Q: What does ML-r²SCAN+rVV10 with HSE06 band edges give for the tetragonal BaTiO₃(100)/Cu₂ZnGeTe₄(100) heterojunction, fit 2?
A: The valence offset (film less substrate) is -1.74 eV.

Task: estimate the ML-r²SCAN+rVV10 with HSE06 band edges result for Fm-3m SrCl2(111) on Fm-3m CsF(110), fit 3.
Answer: valence offset (film less substrate) 0.37 eV

Task: estimate the ML-r²SCAN+rVV10 with HSE06 band edges result for the Ba₂TiO₄(101̄)/SiS₂(010) heterojunction.
Answer: valence offset (film less substrate) 0.52 eV

Q: What does ML-r²SCAN+rVV10 with HSE06 band edges give for the Ba₂OTe(001)/Cs₂TeCl₆(110) heterojunction?
A: The valence offset (film less substrate) is 2.35 eV.

Task: estimate the ML-r²SCAN+rVV10 with HSE06 band edges result for P42/mnm GeO2(100) on C2/c PrNbO4(010) (remark: 4f levels left out).
Answer: valence offset (film less substrate) -0.72 eV

Q: What does ML-r²SCAN+rVV10 with HSE06 band edges give for the Cu₃NbSe₄(110)/CuGaS₂(110) heterojunction?
A: The valence offset (film less substrate) is 0.29 eV.

Q: What does ML-r²SCAN+rVV10 with HSE06 band edges give for the InTaO₄(010)/BaTe(100) heterojunction?
A: The valence offset (film less substrate) is -2.65 eV.

Task: estimate the ML-r²SCAN+rVV10 with HSE06 band edges result for the B₆P(011̄2)/ScAuSn(110) heterojunction.
Answer: valence offset (film less substrate) -2.05 eV